Surrogate-model predictions for possibly hypothetical materials (not first-principles results).

We ran ML-r²SCAN+rVV10 on Rb$_2$CaNpTe$_4$ (P2/m, monoclinic) and found that its volume is 37.9 Å³ per atom.
When K$_2$PbBr$_4$ (Cmmm, orthorhombic) is calculated with ML-r²SCAN + SOC, the spin-orbit-induced spin splitting in the conduction band is 0.0 meV.
We ran ML-r2SCAN meta-GGA on RbC4N5 (P21/c) and found that its average energy of the polar longitudinal-optic modes is 14.1 meV.
When MgCoSnO$_4$ (Imma, orthorhombic) is calculated with ML-r²SCAN+U, the zero-point energy is 68.0 meV atom⁻¹.
We ran ML-r2SCAN meta-GGA on Mo$_2$Pd$_5$In (Pbam, orthorhombic) and found that its spin polarization ratio at the Fermi level is 22 %.
We ran ML-r2SCAN meta-GGA on Hf$_{44}$PtN$_{90}$ (Cmmm, orthorhombic) and found that its cohesive energy E$_c$ is 6.52 eV/atom.
We ran ML-r2SCAN meta-GGA on Ba$_2$Al$_3$BS$_8$ (Pm, monoclinic) (at 300 K) and found that its median relaxation time τ of the heat carriers is 6.0 ps.
We ran ML-r2SCAN meta-GGA on Zn$_3$Sn$_2$ (Cmcm, orthorhombic) and found that its crystallographic density D$_x$ is 7.07 g/cc.
We ran ML-r2SCAN meta-GGA on NbVO$_5$ (P2$_1$/c, monoclinic) and found that its maximum ω$_{LO}$(Γ) is 1033 cm⁻¹.
We ran ML-r2SCAN meta-GGA on Ca2MgRuO6 (P21/c) and found that its volume is 11.3 Å³ per atom.
We ran ML-r²SCANh on Si$_4$Sn$_{11}$MoO$_{32}$ (Fmmm, orthorhombic) and found that its maximum local magnetic moment is 1.13 μB.
We ran ML-HSE06 hybrid DFT on AgSc$_2$TaO$_6$ (R3, rhombohedral) and found that its predicted SOC-corrected minimum direct gap is 4.42 eV.
We ran ML-r²SCAN+rVV10 shifted to the HSE06 gap on Tl$_2$BiInS$_4$ (P$\bar{1}$, triclinic) and found that its absorption threshold for vertical transitions at α = 10 μm⁻¹ is 2.49 eV.
We ran ML-r2SCAN meta-GGA on Li$_5$Au$_3$Hf$_4$O$_{12}$ (P2$_1$, monoclinic) and found that its Young's modulus E is 122 GPa.
We ran ML-r²SCAN+U shifted to the HSE06 gap on Rb$_7$Fe$_4$F$_{15}$ (P2$_1$/c, monoclinic) and found that its photovoltaic efficiency limit of a 0.5 μm film from direct optical transitions is 0.2 %.
When Rb$_2$InSbO$_4$ (C2, monoclinic) is calculated with ML-r²SCAN shifted to the HSE06 gap, the n(0) is 1.83.